Within ML-r2SCAN+rVV10, In–Si–Se glass (76 at.% In, 18 at.% Si and 6 at.% Se) (remark: a learned potential made the glass) is found to have a density (d) of 6.04 g cm⁻³.
Within ML-r2SCAN+rVV10, zirconium tin gallium oxide glass (Sn/(Zr+Sn+Ga) = 0.15, Ga/(Zr+Sn+Ga) = 0.09) (remark: a learned potential made the glass) is found to have a density (d) of 5.64 g cm⁻³.
glassy Co–Fe–Zr–W (35 at.% Co, 26 at.% Fe, 23 at.% Zr and 16 at.% W) was studied in ML-r2SCAN (remark: a learned potential made the glass), where its density (d) equals 9.81 g cm⁻³.
Within ML-r2SCAN+rVV10, zinc gallium hafnium oxide glass (Ga/(Zn+Ga+Hf) = 0.44, Hf/(Zn+Ga+Hf) = 0.11) (remark: a learned potential made the glass) is found to have a density (d) of 5.95 g cm⁻³.
Within ML-r2SCAN+rVV10, titanium silicon strontium tantalum oxide glass (Si/(Ti+Si+Sr+Ta) = 0.21, Sr/(Ti+Si+Sr+Ta) = 0.2, Ta/(Ti+Si+Sr+Ta) = 0.07) (remark: a learned potential made the glass) is found to have a density (d) of 4.04 g cm⁻³.
tantalum boron oxide glass (B/(Ta+B) = 0.21) was studied in ML-r2SCAN+rVV10 (remark: a learned potential made the glass), where its density (d) equals 6.62 g cm⁻³.
Within ML-r2SCAN+rVV10, In–Te–Se glass (7 at.% In, 61 at.% Te and 32 at.% Se) (remark: a learned potential made the glass) is found to have a density (d) of 5.46 g cm⁻³.
scandium hafnium yttrium oxide glass (Hf/(Sc+Hf+Y) = 0.28, Y/(Sc+Hf+Y) = 0.09) was studied in ML-r2SCAN+rVV10 (remark: a learned potential made the glass), where its density (d) equals 5.77 g cm⁻³.
Within ML-r2SCAN+rVV10, LaSiYAlON glass (20.4 at.% La, 8.5 at.% Si, 7.7 at.% Y, 6 at.% Al, 36.2 at.% O and 21.3 at.% N) (remark: a learned potential made the glass) is found to have a density (d) of 5.25 g cm⁻³.
Within ML-r2SCAN+rVV10, amorphous Te5Se2S93 (remark: a learned potential made the glass) is found to have a density (d) of 2.27 g cm⁻³.
Within ML-r2SCAN+rVV10, amorphous Al63La19Si18 oxynitride with 43% N (remark: a learned potential made the glass) is found to have a density (d) of 3.93 g cm⁻³.
glassy Pd–Al–Ir (56 at.% Pd, 41 at.% Al and 3 at.% Ir) was studied in ML-r2SCAN (remark: a learned potential made the glass), where its density (d) equals 7.70 g cm⁻³.
Within ML-r2SCAN+rVV10, indium silicon zinc oxide glass (Si/(In+Si+Zn) = 0.18, Zn/(In+Si+Zn) = 0.13) (remark: a learned potential made the glass) is found to have a density (d) of 5.96 g cm⁻³.
Within ML-r2SCAN+rVV10, amorphous Pb45Nb39Zr16 oxide (remark: a learned potential made the glass) is found to have a density (d) of 6.36 g cm⁻³.
silicon strontium oxide glass (Sr/(Si+Sr) = 0.12) was studied in ML-r2SCAN+rVV10 (remark: a learned potential made the glass), where its density (d) equals 2.55 g cm⁻³.
Within ML-r2SCAN+rVV10, amorphous Al81Si14Y5 oxynitride with 50% N (remark: a learned potential made the glass) is found to have a density (d) of 3.23 g cm⁻³.